Ba3Ag6Sn2GeTe6S6 (C2)
functional: ML-r²SCAN + spin-orbit coupling
r2SCAN gap with the coupling: 0.65 eV

SrCaTi2Cr2N8 (P1)
functional: ML-r²SCAN + spin-orbit coupling
r2SCAN gap with the coupling: 1.16 eV

K3In3PbS8 (P-4n2)
functional: ML-r²SCAN + spin-orbit coupling
r2SCAN gap with the coupling: 1.36 eV

LiLaO2 (I41/amd)
functional: ML-r²SCAN + spin-orbit coupling
r2SCAN gap with the coupling: 3.87 eV

NaTaGeO5 (C2/c)
functional: ML-r²SCAN + spin-orbit coupling
r2SCAN gap with the coupling: 4.04 eV

FrRh3Se2S3 (C2/m)
functional: ML-r²SCAN + spin-orbit coupling
r2SCAN gap with the coupling: 0.72 eV

KBBr4 (Cmcm)
functional: ML-r²SCAN + spin-orbit coupling
r2SCAN gap with the coupling: 5.12 eV

C2H7Te7 (Pnma)
functional: ML-r²SCAN + spin-orbit coupling
r2SCAN gap with the coupling: 0.52 eV

Sr3Hf3MoN8 (P21)
functional: ML-r²SCAN + spin-orbit coupling
r2SCAN gap with the coupling: 1.32 eV

Fr3CuH7 (Fmm2)
functional: ML-r²SCAN + spin-orbit coupling
r2SCAN gap with the coupling: 1.22 eV

GeF2 (Cc)
functional: ML-r²SCAN + spin-orbit coupling
r2SCAN gap with the coupling: 4.49 eV

(H3O)UVO6 (P21/c)
functional: ML-r²SCAN + spin-orbit coupling
r2SCAN gap with the coupling: 2.19 eV